Estimated by a model fitted to DFT

ML-estimated DFT (r2SCAN) predicts that tungsten hopping between interstitial positions in 4H-SiC (P6<sub>3</sub>mc, #186) (singly positive) has a migration barrier of 2.3 eV.

surrogate DFT (r2SCAN) predicts that Ge migration by the interstitial mechanism in GaP (F-43m) (zinc-blende, charge 0) has a migration barrier of 0.78 eV.

ML-predicted DFT (r2SCAN) gives fluorine hopping between interstitial positions in θ-Al<sub>2</sub>O<sub>3</sub> (C2/m, #12) (singly positive) a migration barrier of 1.33 eV.

ML-estimated DFT (r2SCAN) predicts that bromine hopping between interstitial positions in rutile SnO<sub>2</sub> (P4<sub>2</sub>/mnm, #136) (singly positive) has a migration barrier of 0.53 eV.

ML-estimated hybrid DFT (HSE06) predicts that bromine hopping between interstitial positions in bixbyite In<sub>2</sub>O<sub>3</sub> (Ia-3, #206) (triply positive) has a migration barrier of 1.53 eV.

ML-DFT (r2SCAN) predicts that Mg migration by the vacancy mechanism in TaN (P-6m2) (WC-type, on N's site, paired with a vacancy of N) has a migration barrier of 4.59 eV.

surrogate hybrid DFT (HSE06) gives H migration by the interstitial mechanism in BAs (F-43m) (zinc-blende, charge +1) a migration barrier of 0.67 eV.

ML-predicted DFT (r2SCAN) predicts that diffusion of the F<sub>As</sub>-V<sub>As</sub> complex in zinc-blende GaAs (F-43m, #216) (singly positive) has a migration barrier of 2.52 eV.